CaPt2(211) (Fd-3m); ML-r2SCAN+rVV10; work function Φ 3.84 eV
Ga2O3 (R-3c), interstitial Fe, in the growth that favours it most; ML-r2SCAN with HSE06 band edges (remark: further charges may be stable); formation energy with the Fermi level at midgap 1.21 eV
tetragonal InGaP2 (112) [zincblende (110)] on chalcopyrite MgGeAs2 (110), coincidence cell 2; ML-r2SCAN+rVV10 with HSE06 band edges; valence band step from MgGeAs2 to InGaP2 -0.06 eV
Hf2ZrC3(01-12) (P-3m1); ML-r2SCAN; work function Φ 4.13 eV
Zr2Ni in contact with AlGaN2 (000-1); ML-r2SCAN with HSE06 band edges (remark: this method failed a lab check); φBn 1.43 eV
cubic GeTe (100)/orthorhombic perovskite YScO3 (001) stack; ML-r2SCAN+rVV10 (remark: this method failed a lab check); work of separation per unit area 0.88 J/m²
Na4MoO5(10-2) (P-1); ML-r2SCAN; surface energy 0.56 J/m²
Zn2GeSe4 (I-42m), Se migration by the interstitial mechanism, path: the easiest; ML-HSE06 on a learned potential's paths; diffusion barrier 0.50 eV
tetragonal ZnF2 (100) on trigonal CaMg2N2 (10-11), coincidence cell 4; ML-r2SCAN+rVV10 with HSE06 band edges; valence band step from CaMg2N2 to ZnF2 -4.47 eV
Mg7Ag3Sn4Ir2 (Cmcm), (131) surface; ML-r2SCAN+rVV10; work function Φ 4.02 eV
monolayer GeS on As(01-12); ML-r2SCAN+rVV10; Wad (unrelaxed) 0.40 J/m²
K2GaAlS4 (Pmn21), temperature: 300; ML-r2SCAN+rVV10; isotopically pure average lattice thermal conductivity at room temperature (r2SCAN, BTE) 1.45 W/(m·K)
W5Ge3 (I4/mcm), W migration by the vacancy mechanism, path: the easiest; ML-r2SCAN on a learned potential's paths; diffusion barrier 2.36 eV
Cd0.9375Mg0.0625Se0.5625Te0.4375/Hg0.5Mg0.5Se0.625Te0.375 heterojunction, coherently strained to (001)-oriented CdS0.4375Te0.5625; ML-HSE06+SOC (remark: this method failed a lab check); valence band step from Hg0.5Mg0.5Se0.625Te0.375 to Cd0.9375Mg0.0625Se0.5625Te0.4375 0.07 eV
C12H13F3N2O5 (P1); ML-r2SCAN+rVV10; formation enthalpy -0.54 eV atom⁻¹
Ba2InO3Cl (P4/nmm); ML-r2SCAN; static k value 19.3